Machine-learning estimates, not calculations

Formula & Space group & Case & Method & Migration barrier [eV] \\
\hline
hexagonal BeO & P6$_{3}$mc & Br$_\text{i}$ migration, wurtzite, q=-1 & ML-estimated HSE06 & 1.67 \\
tetragonal ZrO$_{2}$ & P4$_{2}$/nmc & Sb$_\text{i}$ migration, tetragonal, q=+5 & ML-predicted r2SCAN & 2.97 \\